Estimated by a model fitted to DFT

ML-estimated r2SCAN+rVV10 run on Cmc21 Bi2SiO5(100) on Cmcm Ta3N5(110) finished: W_sep = 1.74 J m⁻²
ML-estimated r2SCAN+rVV10 run on Fd-3m LaMg2 (110) on I41/amd Mo2N (001) finished: W_sep = 2.47 J m⁻²
ML-estimated r2SCAN+rVV10 run on Fm-3m TiC(100) on P6/mmm LaGa2(10-12) finished: W_sep = 2.09 J m⁻²
ML-estimated r2SCAN+rVV10 run on I4/mmm La2BiO2 (101) on Fm-3m ZrO2 (111) (remark: this method failed a lab check: work of separation) finished: W_sep = 1.06 J m⁻²
ML-estimated r2SCAN+rVV10 run on Pm-3m YbHg(110) on C2/m Ga4GeO8(20-1) (remark: this method failed a lab check: work of separation) finished: W_sep = 1.44 J m⁻²
ML-estimated r2SCAN+rVV10 run on Pm-3m YZn (100) on P-3m1 Co2AlSi2 (01-11) finished: W_sep = 2.97 J m⁻²
ML-estimated r2SCAN+rVV10 run on Pm-3m MgPd(100) on I41/amd ScVO4(110) (remark: this method failed a lab check: work of separation) finished: W_sep = 1.44 J m⁻²
ML-estimated r2SCAN+rVV10 run on P4/mmm MnGa (001) on Fm-3m Co2MnGa (110) finished: W_sep = 4.23 J m⁻²
ML-estimated r2SCAN+rVV10 run on Pnma IrGe (011) on Fm-3m La (100) finished: W_sep = 3.5 J m⁻²
ML-estimated r2SCAN+rVV10 run on film of CoAl (110) on Li2O (110) (remark: this method failed a lab check: a work of adhesion's change between two substrates) finished: W_sep = 1.3 J m⁻²
ML-estimated r2SCAN+rVV10 run on Zr(0001) on Sr-ended SrSnO3(010) (orthorhombic perovskite structure) (remark: this method failed a lab check: a work of adhesion's change between two substrates) finished: W_sep = 1.89 J m⁻²
ML-estimated r2SCAN+rVV10 run on P63/mmc Pt2B (0001) on R-3m CuRhO2 (10-14) (remark: this method failed a lab check: work of separation) finished: W_sep = 1.54 J m⁻²
ML-estimated r2SCAN+rVV10 run on I4/mmm Gd2BiO2 (103) on I41/amd Mo2N (100) finished: W_sep = 1.97 J m⁻²
ML-estimated r2SCAN+rVV10 run on Pm-3m VTc (111) on P63/mmc V2AlC (0001) finished: W_sep = 4.99 J m⁻²
ML-estimated r2SCAN+rVV10 run on P63/mmc Ti2InN(0001) on Pnma PdSi(101) finished: W_sep = 4.08 J m⁻²
ML-estimated r2SCAN+rVV10 run on P63/mmc Dy (10-10) on Fd-3m ZnAl2O4 (100) (remark: this method failed a lab check: work of separation) finished: W_sep = 3.63 J m⁻²
ML-estimated r2SCAN+rVV10 run on film of CuAu (101) on HfN (110) (remark: this method has passed no lab check, and failed one on pairs that react) finished: W_sep = 3.03 J m⁻²
ML-estimated r2SCAN+rVV10 run on Pm-3n Mo3Ga (111) on I41/amd LuPO4 (100) (remark: this method failed a lab check: work of separation) finished: W_sep = 1.29 J m⁻²
ML-estimated r2SCAN+rVV10 run on Imm2 Cu2GeTe3 (121) on Pnma YScO3 (110) (remark: this method failed a lab check: work of separation) finished: W_sep = 0.86 J m⁻²
ML-estimated r2SCAN+rVV10 run on P63/mmc TaS2(0001) on Fd-3m Ge(100) (remark: this method failed a lab check: work of separation) finished: W_sep = 1.11 J m⁻²
ML-estimated r2SCAN+rVV10 run on Pnma Pt2Ge3 (100) on P63/mcm Ti5Si3 (10-11) finished: W_sep = 3.68 J m⁻²
ML-estimated r2SCAN+rVV10 run on Cmcm TiSi2 (021) on P63/mmc Pm (0001) finished: W_sep = 2.81 J m⁻²
ML-estimated r2SCAN+rVV10 run on Fm-3m TaN (100) on Pm-3m SrHg (110) finished: W_sep = 1.31 J m⁻²
ML-estimated r2SCAN+rVV10 run on P42/nmc HfO2 (001) on Fm-3m KF (100) finished: W_sep = 0.84 J m⁻²